Properties predicted by machine learning for real and hypothetical materials (not first-principles results)

[ML-DFT (r2SCAN)] La13Y14Al12Pd15 in I4mm: ε″ (interband, 1 eV) = 38
[ML-DFT (r2SCAN)] HfTiRh2Ge4 in P4mm: ε″ (interband, 1 eV) = 35
[ML-DFT (r2SCAN)] Ca2Zn9Au5 in R-3m: ε″ (interband, 1 eV) = 52
[ML-DFT (r2SCAN)] Mn4BiCr2P in P-6m2: ε″ (interband, 1 eV) = 28